This document contains no calculations or measurements, only machine-learned estimates of what each named method would give. Some random noise has been added.

As for Ga(010) on rutile-type TiO2(110) with 3.5e14 Si atoms per square centimetre between them (remark: not checked against measurements), the relaxed interfacial work of separation with ML-estimated r2SCAN comes out at 0.79 J/m2.
Going by ML-estimated r2SCAN, the work of separation (relaxed separated slabs minus the joined interface, per unit area, with the impurity on its preferred side) for Sr2TiO4(001) (K2NiF4 structure) covered first with a sheet density of 1.1e15 F atoms per cm² and then with CuZn(110) (remark: not checked against measurements) should be about 1.0 J/m².
If you need the relaxed work of separation (cost per unit area of detaching the film, with the impurity on the more favourable face) for an interface holding 2.6e14 atoms/cm² of Cl between La(111) and Ti2N(101) (anti-rutile structure) (remark: not checked against measurements), ML-estimated r2SCAN gives about 1.4 J/m².
In ML-estimated r2SCAN+rVV10, the impurity-modified work of separation associated with the Pb(111)/molybdenum disilicide-type MoSi2(001) stack with 12.7 atoms/nm² of H between the layers (remark: this method has passed no lab check, and failed one on pairs that react) is 0.39 J/m2.
With ML-estimated r2SCAN, the work of separation (relaxed separated slabs minus the joined interface, per unit area, with the impurity on its preferred side) for a film of Sn(100) on matlockite-type LaOBr(001) with S at 9.7 atoms per nm² at the interface (remark: not checked against measurements) is 0.17 J/m².
Entry for a film of Pt(001) on delafossite-type PtCoO2(11-20) with S impurities at 6.9e14 cm⁻² at the interface (remark: not checked against measurements): ML-estimated r2SCAN relaxed interfacial work of separation = 1.02 J/m².
As for a film of V(110) on rock salt-type HfC(110) with S at a dose of 5.5e14 cm^-2 at the interface (remark: not checked against measurements), the work of separation with ML-estimated r2SCAN comes out at 3.3 J/m2.
The ML-estimated r2SCAN+rVV10 prediction for the interfacial work of separation (both surfaces relaxed, impurity retained by the one that binds it more strongly) of an interface holding a sheet density of 5.3e14 S atoms per cm² between Bi(0001) and HfSi2(111) (C49 structure) (remark: this method has passed no lab check, and failed one on pairs that react) is about 0.4 J/m2.
If ML-estimated r2SCAN is used for the Na(110)/TaB(111) (CrB structure) stack with 3.3e14 atoms/cm² of O between the layers (remark: not checked against measurements), the resulting relaxed separation work is 1.4 J/m2.
Modelling Al(111) on MgB-ended aluminium diboride-type MgB2(10-14) with 2.9 H atoms per square nanometre trapped beneath the film (remark: not checked against measurements) with ML-estimated r2SCAN, one finds that the relaxed work of separation (cost per unit area of detaching the film, with the impurity on the more favourable face) is about 1.63 J/m².
ML-estimated r2SCAN | TaSi2(10-11) (C40 structure) covered first with a sheet density of 6.3e14 B atoms per cm² and then with Au(111) (remark: not checked against measurements) | relaxed work of separation (impurity left on the energetically preferred surface) | about 1.7 J/m2
Within the ML-estimated r2SCAN approximation, the relaxed film-substrate work of separation for Bi(0001) in contact with Al-ended 211 MAX-type V2AlC(0001) across an interface containing N impurities at 1.2e15 cm⁻² (remark: not checked against measurements) takes the value 0.0 J/m².
Q: What is the ML-estimated r2SCAN+rVV10 relaxed adhesion energy (work per area to split the interface, minimized over which surface keeps the impurity) for the Au(111)/Re-ended rhenium diboride-type ReB2(0001) boundary decorated with 5.9 C atoms per square nanometre (remark: this method has passed no lab check, and failed one on pairs that react)? A: 2.5 J/m2.
Question: For Ru(0001) on β-silicon nitride-type Si3N4(10-10) with 1.2e15 C atoms per square centimetre trapped beneath the film (remark: this method failed its lab check), what is the interfacial work of separation in ML-estimated r2SCAN+rVV10? Answer: about 3.02 J/m².
We report the ML-estimated r2SCAN+rVV10 relaxed film-substrate work of separation for K(110) bonded to Ta2C(01-11) (anti-CdI2 structure) with O impurities at 1.1e15 cm⁻² in between (remark: this method has passed no lab check, and failed one on pairs that react) as 1.6 J/m².
For a system consisting of Ag(111) on rutile-type TiO2(110) with 9.6 atoms/nm² of O trapped beneath the film (remark: this method failed a lab check: a work of adhesion's change between two substrates), the ML-estimated r2SCAN+rVV10 relaxed work of separation is 0.7 J/m2.
